Machine-learning estimates, not calculations

{"compound": "P-6m2 TaN(10-10) on P63/mmc Er(10-10)", "method": "surrogate r2SCAN+rVV10", "work of separation [J/m²]": 3.55}
{"compound": "hexagonal NiSb (10-11)/cubic ZnS (110) interface", "method": "surrogate r2SCAN+rVV10", "remark": "this method failed a lab check: work of separation", "work of separation [J/m²]": 0.95}
{"compound": "face-centered cubic Al (110)/wolframite-type InNbO4 (010) interface", "method": "surrogate r2SCAN+rVV10", "remark": "this method failed a lab check: work of separation", "work of separation [J/m²]": 1.73}
{"compound": "F-43m AlAs(110) on Fm-3m Ba2MgWO6(100)", "method": "surrogate r2SCAN+rVV10", "work of separation [J/m²]": 1.08}
{"compound": "BaO-terminated cubic perovskite-structured BaTiO3 (001)/Co (0001) interface", "method": "surrogate r2SCAN+rVV10", "remark": "this method failed a lab check: a work of adhesion's change between two substrates", "work of separation [J/m²]": 0.84}
{"compound": "trigonal TiSe2 (0001)/β-Zr2N2S (0001) interface", "method": "surrogate r2SCAN+rVV10", "remark": "this method failed a lab check: work of separation", "work of separation [J/m²]": 0.72}
{"compound": "I41md NbAs(001) on Fd-3m LiGa(110)", "method": "surrogate r2SCAN+rVV10", "work of separation [J/m²]": 2.85}
{"compound": "R-3m NaYS2(10-11) on R-3m RbHoS2(11-20)", "method": "surrogate r2SCAN+rVV10", "work of separation [J/m²]": 0.7}
{"compound": "rhombohedral GeSb2Te4 (0001)/orthorhombic AgCu2PS4 (010) interface", "method": "surrogate r2SCAN+rVV10", "work of separation [J/m²]": 0.32}
{"compound": "Pm-3m ScPt3(110) on P63/mmc Ru(10-11)", "method": "surrogate r2SCAN+rVV10", "work of separation [J/m²]": 4.44}
{"compound": "cubic LaRh2 (100)/bct In (110) interface", "method": "surrogate r2SCAN+rVV10", "work of separation [J/m²]": 2.64}
{"compound": "tetragonal Mo3B2 (100)/cubic HfPdSn (100) interface", "method": "surrogate r2SCAN+rVV10", "remark": "this method failed a lab check: work of separation", "work of separation [J/m²]": 4.3}